Machine-learning estimates for possibly hypothetical materials (not simulated directly).

We ran ML-r2SCAN meta-GGA on LiPrTiO$_4$ (1 0 1) [P4/nmm, #129] (from the bulk band edges) (remark: 4f levels left out) and found that its ionisation energy is 5.55 eV.
When InIrO$_3$ (1 0 0) [Pnma, #62] (from the bulk band edges) is calculated with ML-HSE06 hybrid DFT, the ionisation energy is 5.39 eV.
When Nb$_4$Ag$_2$GeO$_{13}$ (1 0 3) [I-4, #82] (from the bulk band edges) is calculated with ML-HSE06 hybrid DFT, the ionisation energy is 7.72 eV.
When Sr$_2$GaRhO$_5$ (1 1 0) [Cmc2$_1$, #36] (from the bulk band edges) is calculated with ML-HSE06 hybrid DFT, the ionisation energy is 4.71 eV.
We ran ML-r²SCAN+U on V$_4$B$_2$S$_6$O$_{25}$ (0001) [P-3, #147] (from the bulk band edges) and found that its ionisation energy is 6.33 eV.
When Eu(OH)Cl (11-20) [P6$_3$mc, #186] (from the bulk band edges) is calculated with ML-r2SCAN meta-GGA, the ionisation energy is 2.79 eV.
We ran ML-HSE06 hybrid DFT on Bi$_2$MoO$_6$ (1 1 1) [C2/m, #12] (from the bulk band edges) and found that its ionisation energy is 7.14 eV.
When Sr$_2$Pt$_3$O$_8$ (0001) [R-3m, #166] (from the bulk band edges) is calculated with ML-r2SCAN meta-GGA, the ionisation energy is 2.26 eV.
We ran ML-HSE06 hybrid DFT on the (100) surface of Mg3CdSe4 [P-43m] (from the bulk band edges) and found that its ionisation energy is 6.66 eV.
When BiInO$_3$ (1 0 0) [Pnma, #62] (from the bulk band edges) is calculated with ML-HSE06 hybrid DFT, the ionisation energy is 6.60 eV.
We ran ML-HSE06 hybrid DFT on Cs$_2$RbAlF$_6$ (10-14) [R-3m, #166] (from the bulk band edges) and found that its ionisation energy is 8.29 eV.
When CaSiN$_2$ (1 1 2) [Cmce, #64] (from the bulk band edges) is calculated with ML-HSE06 hybrid DFT, the ionisation energy is 4.93 eV.
We ran ML-r2SCAN meta-GGA on AgPbAuI$_6$ (1 0 0) [P4$_2$nm, #102] (from the bulk band edges) and found that its ionisation energy is 6.07 eV.
When Y$_9$Ga$_5$S$_{21}$ (12-30) [P6$_3$, #173] (from the bulk band edges) is calculated with ML-HSE06 hybrid DFT, the ionisation energy is 6.46 eV.
When C$_{15}$H$_{16}$N$_5$O$_3$ (0 0 1) [P-1, #2] (from the bulk band edges) is calculated with ML-r²SCAN+rVV10, the ionisation energy is 5.32 eV.
We ran ML-HSE06 hybrid DFT on the (100) surface of BaTiN2 [Pmmn] (from the bulk band edges) and found that its ionisation energy is 3.40 eV.
We ran ML-r2SCAN meta-GGA on the (010) surface of BaSnF6 [Cmme] (from the bulk band edges) and found that its ionisation energy is 9.65 eV.
When AcBN$_2$ (0 0 1) [P-1, #2] (from the bulk band edges) is calculated with ML-HSE06 hybrid DFT, the ionisation energy is 3.65 eV.
When the (001) surface of ZnSO4 [P-1] (from the bulk band edges) is calculated with ML-r2SCAN meta-GGA, the ionisation energy is 8.56 eV.
When Sr$_3$Cr$_2$N$_6$ (0 0 1) [I4/mmm, #139] (from the bulk band edges) is calculated with ML-HSE06 hybrid DFT, the ionisation energy is 2.95 eV.
When InGaP$_2$ (11-22) [P6$_3$/mcm, #193] (from the bulk band edges) is calculated with ML-r2SCAN meta-GGA, the ionisation energy is 5.14 eV.
When OsAs$_2$ (1 1 0) [Pnnm, #58] (from the bulk band edges) is calculated with ML-r2SCAN meta-GGA, the ionisation energy is 5.50 eV.
When the (010) surface of MgIrO3 [P21/c] (from the bulk band edges) is calculated with ML-HSE06 hybrid DFT, the ionisation energy is 5.90 eV.
We ran ML-r2SCAN meta-GGA on Sr$_3$Zr$_2$O$_7$ (1 1 2) [I4/mmm, #139] (from the bulk band edges) and found that its ionisation energy is 4.59 eV.